Estimated by a model fitted to DFT

- Fd-3m LiGa(110) on F-43m HfPdSn(100): surrogate r2SCAN+rVV10 (remark: this method failed a lab check: work of separation) work of separation 2.01 J/m²
- Fm-3m TiN(100) on P63/mmc RhTe(10-10): surrogate r2SCAN+rVV10 work of separation 0.83 J/m²
- cubic ScS (100) deposited on orthorhombic La₃TaO₇ (001): surrogate r2SCAN+rVV10 (remark: this method failed a lab check: work of separation) work of separation 1.55 J/m²
- I41/a CaWO4(001) on P-1 HfZrO4(001) [baddeleyite (001)]: surrogate r2SCAN+rVV10 work of separation 2.35 J/m²